Approximate values from a learned model:

ML-r²SCAN predicts that oxygen in molybdenum at 750 K has a free energy of segregation to grain boundaries of -2.65 eV.
ML-r²SCAN gives Ru3Th (No. 166) a plasma frequency of 3.25 eV.
ML-r²SCAN predicts that Zn3Pt4Ti (No. 51) has a shear modulus of 73 GPa.
ML-r²SCAN predicts that (Nb2O5)0.739(TiO2)0.261 glass (remark: a learned potential made the glass) has a static dielectric constant of 25.4.
ML-r²SCAN, quasi-harmonic to first order predicts that NdMnAl3ZnAu (Amm2) has a mean linear thermal expansion at 300 K by r2SCAN of 13.6 10⁻⁶/K.
ML-HSE06 predicts that CsTl4FeAl4Sn5O20 (P-4) (remark: without LO-TO splitting) has a highest zone-center phonon of 892 cm-1.
ML-r²SCAN predicts that an In3Hf/HfO2 gate stack, interfacial oxygen 4.5 nm⁻² (remark: a learned potential made the glass) has a unrelaxed work of separation of 3.03 J/m².
ML-r²SCAN+rVV10 predicts that Nb3Cs8I9Br6N (No. 156) has an electron effective mass of 9.5 m_e.